Surrogate-model predictions.

ML-r2SCAN gives orthorhombic Ba2PO3V (Pnma, no. 62) an elastic constant C33 of 106 GPa.
ML-r2SCAN gives triclinic LaRhAl6 (P-1, no. 2) an elastic constant C33 of 157 GPa.
ML-r2SCAN gives orthorhombic Ti2NbO3 (Pnma, no. 62) an elastic constant C33 of 375 GPa.
ML-r2SCAN gives CuSi48Ag7Sb16 (P-62m) an elastic constant C33 of 114 GPa.
ML-r2SCAN gives hexagonal BaInTa (P63/mmc, no. 194) an elastic constant C33 of 66 GPa.
ML-r2SCAN gives orthorhombic YCd2Si3Pd5Au10 (Imma, no. 74) an elastic constant C33 of 180 GPa.
ML-r2SCAN predicts that orthorhombic Nb2NiB2 (Cmmm, no. 65) has an elastic constant C33 of 417 GPa.
ML-r2SCAN predicts that triclinic AgBi6O4(AsO4)4 (P-1, no. 2) has an elastic constant C33 of 101 GPa.
ML-r2SCAN gives Eu3Ir4Al12 (P63/mmc) an elastic constant C33 of 233 GPa.
ML-r2SCAN predicts that orthorhombic AsO(VO4) (Pnma, no. 62) has an elastic constant C33 of 79 GPa.
ML-r2SCAN predicts that monoclinic Ca3Pt2Ge4 (C2/m, no. 12) has an elastic constant C33 of 129 GPa.
ML-r2SCAN predicts that rhombohedral MgHf3Co8 (R3m, no. 160) has an elastic constant C33 of 267 GPa.
ML-r2SCAN gives LiBS2 (P21) an elastic constant C33 of 56 GPa.
ML-r²SCAN+U predicts that monoclinic K2Cr3I2F6 (P21/c, no. 14) has an elastic constant C33 of 47 GPa.
ML-r2SCAN predicts that Ca3Y5In2Si10 (P6/mmm) has an elastic constant C33 of 130 GPa.
ML-r2SCAN gives monoclinic Sr2RhSn (P21/m, no. 11) an elastic constant C33 of 54 GPa.